* wolframite NiWO<sub>4</sub>, (010) slab: ML-RPBE RPBE E<sub>ad</sub>(OH) 1.80 eV
* ScZrRh (No. 63), (130) slab: ML-RPBE ΔE_H (RPBE) -0.89 eV
* Zr6ZnSb2 (P-62m), (10-10) surface: ML-RPBE ΔE_N (RPBE) -2.75 eV
* Ca8NbSi12Ag4Ir12Rh3 (P-4m2), (100) surface: ML-RPBE ΔE_O (RPBE) -1.25 eV
* SrAlVO<sub>5</sub> (No. 15), (100) slab: an ML model of the study of adsorption in HSE06+D4 (starting from r²SCAN's structures) HSE06-D4 E<sub>ad</sub> of O 2.85 eV
* La2BAs (Cmcm), (010) surface: ML-RPBE ΔE_O (RPBE) -1.75 eV
* GdFe<sub>3</sub>In<sub>9</sub> (No. 12), (021) slab: ML-RPBE ΔE_H (RPBE) -0.28 eV
* La3Ag4Sn4 (Immm), (121) surface: ML-r2SCAN ΔE<sub>ads</sub>(CO) at the r²SCAN level -0.82 eV
* Ba10Si6Ni4Pd3 (Pm), (010) surface: an ML model of the study of adsorption in HSE06+D4 (starting from r²SCAN's structures) HSE06-D4 E<sub>ad</sub> of S -3.07 eV
* MgAl<sub>2</sub>SbPd<sub>2</sub>O<sub>10</sub> (No. 25), (011) slab: ML-RPBE ΔE_Cl (RPBE) 0.01 eV
* La<sub>3</sub>ScBC<sub>2</sub> (No. 107), (110) slab: ML-RPBE ΔE_H (RPBE) -0.84 eV
* Sr18ZnIn3MoPt12 (Immm), (010) surface: ML-RPBE RPBE E<sub>ad</sub>(CO) -1.17 eV
* Ti<sub>3</sub>OC<sub>3</sub> (No. 217), (100) slab: an ML model of the study of adsorption in HSE06 (starting from r²SCAN's structures) F adsorption energy (HSE06) -0.90 eV
* Pr<sub>3</sub>Co<sub>6</sub>NiAgAu<sub>7</sub> (No. 51), (102) slab: ML-RPBE ΔE_H (RPBE) -0.46 eV
* Mg<sub>2</sub>SbN<sub>3</sub> (No. 36), (100) slab: ML-RPBE RPBE E<sub>ad</sub>(OH) 0.49 eV
* K<sub>3</sub>Ba<sub>2</sub>PuO<sub>6</sub> (No. 12), (100) slab: an ML model of the study of adsorption in HSE06 (starting from r²SCAN's structures) H adsorption energy (HSE06) -0.49 eV
* Pd<sub>2</sub>GaGe (No. 225), (331) slab: ML-RPBE ΔE_H (RPBE) 0.16 eV
* Mg<sub>3</sub>Zn<sub>2</sub>Sn (No. 123), (101) slab: ML-RPBE ΔE_O (RPBE) -1.11 eV
* Hf<sub>4</sub>Zr<sub>8</sub>Fe<sub>12</sub>Si<sub>21</sub> (No. 156), (0001) slab: ML-r2SCAN ΔE<sub>ads</sub>(H<sub>2</sub>O) at the r²SCAN level -0.97 eV
* Be6SiO8 (P-42m), (112) surface: an ML model of the study of adsorption in HSE06 (starting from r²SCAN's structures) F adsorption energy (HSE06) 0.82 eV
* AuGeAs<sub>2</sub> (No. 122), (100) slab: an ML model of the study of adsorption in HSE06+D4 (starting from r²SCAN's structures) HSE06-D4 E<sub>ad</sub> of S -0.46 eV
* ScF<sub>2</sub>Fe<sub>3</sub> (No. 164), (10-12) slab: ML-r2SCAN E<sub>ad</sub> of F using r²SCAN -1.77 eV
* Cr<sub>7</sub>IrN<sub>16</sub> (No. 38), (011) slab: ML-RPBE ΔE_N (RPBE) 0.45 eV
* ZrAu (No. 63), (010) slab: ML-RPBE RPBE E<sub>ad</sub>(OH) -1.56 eV